{"formula": "V2Pd3Cu", "sg": "P4/nmm", "case": "(001) surface", "xc": "an ML model of the study of adsorption in HSE06+D4 (starting from r2SCAN's structures)", "E_ads of OH (HSE06+D4) [eV]": 0.24}
{"formula": "V6Ga2Mo5Ir4Ru", "sg": "P63/mmc, hexagonal", "case": "(10-10) surface", "xc": "ML-RPBE", "E_ads(O) from RPBE [eV]": -1.70}
{"formula": "ZrTa2PbC2 (zirconium tantalum lead carbide)", "sg": "C2/m, monoclinic", "case": "(20-1) surface", "xc": "an ML model of the study of adsorption in HSE06 (starting from r2SCAN's structures)", "oxygen adsorption energy calculated with the HSE06 hybrid functional [eV]": -1.23}
{"formula": "MgHf2N3 (magnesium hafnium nitride)", "sg": "P-3m1, trigonal", "case": "(01-13) surface", "xc": "ML-r²SCAN", "energy of fluorine adsorption with the regularized-restored SCAN (r²SCAN) functional [eV]": -2.98}